amorphous SiO2/HfO2 stack with an oxide layer whose cations are 50% boron and 50% niobium
functional: ML-DFT-r2SCAN
remark: a learned potential made the glass; this method failed a lab check; the HfO2 is largely crystalline
ΔV_th: -0.192 V

Ga2Ge2O7 (space group P2/m), N on O's site
functional: ML-DD-RSH-CAM
remark: further charges may be stable
E(−/0) - E_VBM: 4.02 eV

Au5As (space group P4/mmm)
functional: ML-DFT-r2SCAN
plasma energy ħω_p: 6.55 eV

amorphous Hf48Ti43Si9 oxide
functional: ML-DFT-r2SCAN
remark: a learned potential made the glass
ε_s: 20.3

amorphous lanthanum silicon zinc tantalum oxide (Si/(La+Si+Zn+Ta) = 0.31, Zn/(La+Si+Zn+Ta) = 0.24, Ta/(La+Si+Zn+Ta) = 0.06)
functional: ML-DFT-HSE06
remark: a learned potential made the glass
estimated E_g (with band tails): 5.23 eV

CeSr3P3 (space group P213), (100) surface plane, from the bulk band edges
functional: ML-DFT-HSE06
E_vac − E_VBM: 3.46 eV

amorphous S15As9Si22Te48Se6
functional: an ML model of a learned potential
mass density (ρ): 4.02 g/cc

film of hexagonal Ho(10-11) on tetragonal BaS3(001)
functional: ML-r2SCAN+rVV10 with HSE06 band edges
remark: this method failed a lab check; 4f levels left out
electron Schottky barrier: 0.44 eV

C2/m CuAl(10-1) on Pnma AlO2H(100)
functional: ML-r2SCAN+rVV10 with HSE06 band edges
remark: this method failed a lab check
electron Schottky barrier: 2.74 eV

Al4Pb7AgTi4 (space group Immm), (015) surface plane
functional: ML-DFT-r2SCAN
H adsorption energy (r2SCAN): -0.41 eV

Ta2CrO6 (space group P212121)
functional: ML-r2SCANh
remark: without LO-TO splitting
top zone-centre optical mode: 880 cm^-1

cubic Rb2Se(111)/tetragonal Ca4Sb2O(001) interface
functional: ML-r2SCAN+rVV10 with HSE06 band edges
VBM of Rb2Se relative to Ca4Sb2O: -1.63 eV